# ML estimates for known or invented materials

ML-r2SCAN+rVV10 with HSE06 band edges run on monolayer ZrNCl on RhTe2 (remark: this method failed a lab check) finished: electron barrier = 0.50 eV
ML-r2SCAN+rVV10 with HSE06 band edges run on Ir (100)/1L-MoSSe (Se side down) contact (remark: this method failed a lab check) finished: electron barrier = 1.01 eV
ML-r2SCAN+rVV10 with HSE06 band edges run on MoSi2 (110)/1L-InSe contact (remark: this method failed a lab check) finished: electron barrier = 0.24 eV
ML-r2SCAN+rVV10 with HSE06 band edges run on monolayer InSe on As(01-12) (remark: this method failed a lab check) finished: electron barrier = 0.43 eV
ML-r2SCAN+rVV10 with HSE06 band edges run on Co (10-10)/1L-MoSi2N4 contact (remark: this method failed a lab check) finished: electron barrier = 0.05 eV
ML-r2SCAN+rVV10 with HSE06 band edges run on monolayer MoSSe (S side down) on CoSi2(111) (remark: this method failed a lab check) finished: electron barrier = 0.77 eV
ML-r2SCAN+rVV10 with HSE06 band edges run on Au (111)/1L-GaSe contact (remark: this method failed a lab check) finished: electron barrier = 1.03 eV
ML-r2SCAN+rVV10 with HSE06 band edges run on Rh (100)/1L-PdSe2 contact (remark: this method failed a lab check) finished: electron barrier = 0.97 eV
ML-r2SCAN+rVV10 with HSE06 band edges run on Ti3C2Cl2/1L-BiOCl contact (remark: this method failed a lab check) finished: electron barrier = -0.02 eV
ML-r2SCAN+rVV10 with HSE06 band edges run on monolayer PtS2 on Ru(11-20) (remark: this method failed a lab check) finished: electron barrier = 1.82 eV
ML-r2SCAN+rVV10 with HSE06 band edges run on Sb (01-12)/1L-SnS contact (remark: this method failed a lab check) finished: electron barrier = 1.06 eV
ML-r2SCAN+rVV10 with HSE06 band edges run on Ni (111)/1L-α-In2Se3 (tetrahedral In down) contact (remark: this method failed a lab check) finished: electron barrier = 0.25 eV
ML-r2SCAN+rVV10 with HSE06 band edges run on TiSe2/1L-MoTe2 contact (remark: this method failed a lab check) finished: electron barrier = 1.38 eV
ML-r2SCAN+rVV10 with HSE06 band edges run on Pd (110)/1L-GaTe contact (remark: this method failed a lab check) finished: electron barrier = 0.98 eV
ML-r2SCAN+rVV10 with HSE06 band edges run on monolayer arsenene on Ir(111) (remark: this method failed a lab check) finished: electron barrier = 0.90 eV
ML-r2SCAN+rVV10 with HSE06 band edges run on Td-WTe2/1L-MoSSe (Se side down) contact (remark: this method failed a lab check) finished: electron barrier = 0.97 eV